Estimated by a model fitted to DFT

{"compound": "Fm-3m Cu(100) on R-3m BaNiF6(10-10)", "method": "ML-predicted r²SCAN+rVV10", "remark": "this method failed a lab check: work of separation", "interfacial work of separation [J m⁻²]": 1.4}